Rough figures, taken from calculations and perturbed at random.

The table lists the approximate r2SCAN+rVV10 with HSE06 band edges valence band offset ΔEv (positive if lower in Mo0.25W0.75Te2) for Mo0.25W0.75Te2 on MoTe2 (remark: this method failed a lab check: barrier for holes) as -0.28 eV.
Within the approximate r2SCAN+rVV10 with HSE06 band edges approximation, the valence band offset ΔEv (positive if lower in La2SiO5) for the tetragonal AgAlSe2(103)/X1-La2SiO5(010) interface takes the value 1.77 eV.
Approximate HSE06 E_bind (energy cost of separating the pair) for (Nb_W–P_Se)⁻¹ formed from Nb_W⁻¹ + P_Se⁰ for Nb on W's site next to P on Se's site in 2H-WSe2 (P63/mmc): about -0.10 eV.
The approximate HSE06 value of the energy of segregation from the silicon interior to the interface for the Si0.5Ge0.5/Si(110) heterojunction with Li incorporated interstitially at the interface (1.19×10¹⁴ cm⁻²) (remark: the alloy is an ordered stand-in) is about -0.1 eV.
